Rough figures, taken from calculations and perturbed at random

The Ca_Ga-Li_i complex in wurtzite GaN (space group P63mc) was studied in approximate HSE06, where its +1/0 thermodynamic level (from VBM) equals -0.15 eV. Within approximate HSE06, an extra, interstitial N atom beside Sn at a Hf site in monoclinic HfO2 (remark: Sn_Hf–N_i(+5) may not be converged) is found to have a transition level above valence band (+5/+3) of 0.59 eV. The Y-on-Al substitution next to interstitial H in sapphire (Al2O3) was studied in approximate HSE06, where its binding energy (positive if they attract) (between neutral defects) equals 0.04 eV. The Li_Al-Li_Al complex in 2H-AlN was studied in approximate HSE06 (remark: the host may rearrange around Li_Al–Li_Al(0); Li_Al–Li_Al can rearrange into a lower defect), where its reaction energy gain for Li_Al(0) + Li_Al(0) → Li_Al–Li_Al(0) equals 0.99 eV. Within approximate HSE06, C replacing an O atom next to substitutional Sr on the Zr sublattice in monoclinic ZrO2 (space group P21/c) is found to have a transition level above valence band (0/-1) of 3.38 eV.